Machine-learning estimates, not calculations

According to ML-r2SCAN+rVV10, Li2PdO2(001) with a SrTl(100) overlayer (remark: this method failed a lab check: work of separation) has a work of separation of 1.31 J/m2.
According to ML-r2SCAN+rVV10, YbHg(100) with a rock-salt NbN(100) overlayer has a work of separation of 2.05 J/m2.
At the ML-r2SCAN+rVV10 level, Bi(0001) on LaScO3(100) (orthorhombic perovskite structure) (remark: this method failed a lab check: a work of adhesion's change between two substrates) shows a work of separation of 0.44 J/m2.
At the ML-r2SCAN+rVV10 level, CaPtO3(001) with a MoSi2(001) overlayer (remark: this method failed a lab check: work of separation) shows a work of separation of 1.9 J/m2.
At the ML-r2SCAN+rVV10 level, CoCr2O4(111) with a ZrTe3(001) overlayer (remark: this method failed a lab check: work of separation) shows a work of separation of 0.62 J/m2.
At the ML-r2SCAN+rVV10 level, Li2PdO2(001) with a Ba3V2O8(01-12) overlayer shows a work of separation of 0.84 J/m2.
According to ML-r2SCAN+rVV10, Ta3B2(100) with a TiRe(110) overlayer has a work of separation of 5.38 J/m2.
According to ML-r2SCAN+rVV10, rhombohedral MoS2(0001) with a Ba2PbO4(110) overlayer has a work of separation of 0.41 J/m2.
According to ML-r2SCAN+rVV10, CuCrO2(1-102) with a NiAl(111) overlayer (remark: this method failed a lab check: work of separation) has a work of separation of 1.74 J/m2.
According to ML-r2SCAN+rVV10, CoCr2O4(100) with an YPd3(100) overlayer (remark: this method failed a lab check: work of separation) has a work of separation of 2.99 J/m2.
According to ML-r2SCAN+rVV10, SrCO3(101) with a LuRh2(100) overlayer (remark: this method failed a lab check: work of separation) has a work of separation of 1.37 J/m2.
According to ML-r2SCAN+rVV10, FeNi3(111) with a PtIn2(111) overlayer has a work of separation of 2.4 J/m2.